Surrogate-model predictions

{"compound": "Rh2P (111) deposited on PaAs2 (001)", "method": "surrogate r2SCAN+rVV10", "W_sep [J/m²]": 2.15}
{"compound": "BaZrN2 (001) deposited on CdO (100)", "method": "surrogate r2SCAN+rVV10", "W_sep [J/m²]": 0.97}
{"compound": "Pd (110) deposited on BaMg2As2 (0001)", "method": "surrogate r2SCAN+rVV10", "remark": "this method failed a lab check: work of separation", "W_sep [J/m²]": 2.8}
{"compound": "Ti5Si3 (10-10) deposited on Nb3Sn (110)", "method": "surrogate r2SCAN+rVV10", "W_sep [J/m²]": 5.28}